crystal  symmetry  functional  valence-band hole effective mass [mₑ]
HgK$_2$O$_2$  I4/mmm, #139  ML-r²SCAN  4.1